Estimated by a model fitted to DFT

crystal; space group; system; functional; remark; result
LaAlO3; R-3c; interstitial Ge atoms in charge state 0, rhombohedral; surrogate HSE06; -; migration energy 1.11 eV
diamond cubic Si; Fd-3m; complex of Ga substituting for Si and a N_i interstitial; surrogate HSE06; -; binding energy (positive if they attract) (between neutral defects) 1.43 eV
2H-AlN; -; Mg on Al's site next to interstitial N; ML-predicted HSE06; -; binding energy (positive if they attract) (Fermi level at the valence band's top) 1.68 eV
cubic Sc2O3; Ia-3; substitutional yttrium on the scandium sublattice paired with an extra, interstitial lithium atom; ML-HSE06; shallow levels aren't counted; transition level above valence band (+1/-1) 5.24 eV
ZnTe; F-43m; vanadium migration by the interstitial mechanism, zinc-blende, charge +1; ML-r²SCAN; -; migration barrier 0.86 eV
monoclinic ZrO2; P21/c; nearest-neighbor pair of a Li interstitial and Y at a Zr site; ML-predicted HSE06; -; binding energy (positive if they attract) (Y_Zr(0) + Li_i(+1) → Y_Zr–Li_i(+1)) 0.16 eV
wurtzite GaN; P63mc; Zn substituting for Ga paired with one Ta atom in place of a host Ga atom at nearest-neighbour distance; ML-predicted HSE06; -; binding energy, neutral complex from neutral partners 3.29 eV
polar orthorhombic HfO2; -; complex of fluorine in place of one oxygen atom and sulfur on the oxygen site; ML-estimated HSE06; -; binding energy (positive if they attract) (F_O(-1) + S_O(0) → F_O–S_O(-1)) 0.47 eV
anatase TiO2; -; substitutional lithium on the titanium sublattice paired with a copper interstitial; surrogate HSE06; -; binding energy (positive if they attract) (Li_Ti(-1) + Cu_i(+2) → Li_Ti–Cu_i(+1)) 0.98 eV
h-BN; P63/mmc; substitutional Re on the B site immediately neighbouring the Mn interstitial; ML-predicted HSE06; -; complex binding energy for total charge +4 -2.17 eV
hafnon, HfSiO4; -; nearest-neighbor pair of a Sr_Hf substitution and boron in place of one silicon atom; estimated HSE06; -; E_B (neutral) 1.43 eV
β-Si3N4; -; 1NN complex of Lu substituting for Si with Nb substituting for Si; ML-predicted HSE06; shallow levels aren't counted; transition level for 0/-1 relative to the VBM 3.74 eV
α-Al2O3; -; La on Al's site next to P on O's site; estimated HSE06; shallow levels aren't counted; transition level below conduction band (+3/+1) 5.79 eV
fluorite CaF2; -; 1NN complex of one Ni atom in an interstitial position with one Ca atom in an interstitial position; ML-HSE06; -; binding energy at E_F = mid-gap -0.24 eV
SiGe; F-43m; Ta interstitial carrying total charge -1, ordered zinc-blende; surrogate HSE06; -; diffusion barrier 2.06 eV
zinc-blende BAs; -; La_B substitutional defect as a nearest neighbour of a vacancy on the As sublattice; estimated HSE06; -; stabilization energy of the pair in La_B(0) + v_As(0) → La_B–v_As(0) 2.52 eV